Machine-learning estimates, not calculations

[ML-estimated r2SCAN+rVV10] tetragonal Dy2O2Te(101) covered by rock-salt NaH(100): W_sep = 0.45 J m-2
[ML-estimated r2SCAN+rVV10] cubic CsPbF3(110) covered by tetragonal ZnP2(001): W_sep = 0.48 J m-2
[ML-estimated r2SCAN+rVV10] orthorhombic SrSn(001) covered by orthorhombic TiGe2(111): W_sep = 1.21 J m-2
[ML-estimated r2SCAN+rVV10] Pm-3m FeRh(110) on Fm-3m PtSn2(110): W_sep = 2.6 J m-2
[ML-estimated r2SCAN+rVV10] tetragonal TeO2(101) covered by tetragonal CaO2(001): W_sep = 0.67 J m-2
[ML-estimated r2SCAN+rVV10] cubic NbO(100) covered by CsCl-type PrCd(100): W_sep = 2.4 J m-2
[ML-estimated r2SCAN+rVV10] orthorhombic LaAsTe(001) covered by rhombohedral Ga2O3(01-12): W_sep = 1.14 J m-2
[ML-estimated r2SCAN+rVV10] orthorhombic PbBr2(001) covered by L10 MnPt(101) (remark: this method failed a lab check: work of separation): W_sep = 0.75 J m-2
[ML-estimated r2SCAN+rVV10] cubic FeSi(100) covered by tetragonal AcOBr(001): W_sep = 0.91 J m-2
[ML-estimated r2SCAN+rVV10] orthorhombic CoGe2(110) covered by B2 TbMg(110): W_sep = 2.88 J m-2
[ML-estimated r2SCAN+rVV10] Td-WTe2(001) covered by C15 NdMg2(100): W_sep = 1.17 J m-2
[ML-estimated r2SCAN+rVV10] cubic SrMg(100) covered by hexagonal Dy(10-10): W_sep = 1.6 J m-2
[ML-estimated r2SCAN+rVV10] tetragonal Nb5Si3(100) covered by orthorhombic HfSi2(021): W_sep = 3.43 J m-2
[ML-estimated r2SCAN+rVV10] rhombohedral RbLaSe2(0001) covered by hexagonal MoC(11-20) (remark: this method failed a lab check: work of separation): W_sep = 0.3 J m-2
[ML-estimated r2SCAN+rVV10] orthorhombic PbZrO3(011) covered by hexagonal NbN(10-10) (remark: this method failed a lab check: work of separation): W_sep = 1.02 J m-2
[ML-estimated r2SCAN+rVV10] tetragonal ZnF2(101) covered by β-BaCu4S3(010): W_sep = 0.61 J m-2
[ML-estimated r2SCAN+rVV10] trigonal Tm2O2S(01-11) covered by B2 ErMg(100) (remark: this method failed a lab check: work of separation): W_sep = 2.39 J m-2
[ML-estimated r2SCAN+rVV10] Im-3m Na(100) on Pm-3n W(100): W_sep = 1.52 J m-2
[ML-estimated r2SCAN+rVV10] cubic AcH2(111) covered by C49 ZrSi2(010): W_sep = 2.05 J m-2
[ML-estimated r2SCAN+rVV10] trigonal SnS2(0001) covered by orthorhombic Mo2C(101) (remark: this method failed a lab check: work of separation): W_sep = 2.79 J m-2
[ML-estimated r2SCAN+rVV10] Pm-3m LiTl(111) on I-42d CuGaS2(110) (remark: this method failed a lab check: work of separation): W_sep = 1.12 J m-2
[ML-estimated r2SCAN+rVV10] L12 HfIr3(111) covered by fluorite-type NiSi2(111): W_sep = 4.16 J m-2
[ML-estimated r2SCAN+rVV10] orthorhombic LaRh(010) covered by hexagonal V2AlC(0001): W_sep = 2.82 J m-2
[ML-estimated r2SCAN+rVV10] cubic Cu3Au(110) covered by body-centered tetragonal In(101): W_sep = 2.21 J m-2
[ML-estimated r2SCAN+rVV10] hexagonal Ti2InN(10-10) covered by hexagonal TaS2(0001): W_sep = 1.53 J m-2
[ML-estimated r2SCAN+rVV10] Fd-3m YRh2(111) on R-3m Bi2Te3(0001) (remark: this method failed a lab check: work of separation): W_sep = 1.99 J m-2
[ML-estimated r2SCAN+rVV10] cubic Ge(110) covered by pyrochlore Bi2Ir2O7(110) (remark: this method failed a lab check: work of separation): W_sep = 2.11 J m-2
[ML-estimated r2SCAN+rVV10] Pt3Sn(111) coating on ZnO(11−20) (remark: this method failed a lab check: a work of adhesion's change between two substrates): W_sep = 1.5 J m-2
[ML-estimated r2SCAN+rVV10] monoclinic Pd7Se2(001) covered by α-Pt2Si(100): W_sep = 2.78 J m-2
[ML-estimated r2SCAN+rVV10] cubic GaP(100) covered by cubic Ca(100) (remark: this method failed a lab check: work of separation): W_sep = 3.45 J m-2
[ML-estimated r2SCAN+rVV10] orthorhombic SrZrO3(001) covered by fcc Ni(110) (remark: this method failed a lab check: work of separation): W_sep = 2 J m-2
[ML-estimated r2SCAN+rVV10] P4/mcc NbTe4(100) on Pm-3m MgAg(100): W_sep = 1.6 J m-2